Neural-network predictions for real and hypothetical materials (not first-principles results)

Compound, Symmetry, Theory, Pugh's ductility index (B/G)
Bi2Te2S, Pnma, ML-r2SCAN+rVV10, 2.2
Pt6AgIn, C2, ML-r2SCAN, 3.7
HfV2Cu4, I4/mmm, ML-r2SCAN, 2.1
PrRu2Zn2C, P4/mmm, ML-r2SCAN, 1.7